Approximate values from a learned model for possibly hypothetical materials:

According to ML-DFT-PBEsol, the (110) surface of V<sub>4</sub>ZrN<sub>5</sub> in I4/m, no. 87 has an electron work function of 3.16 eV.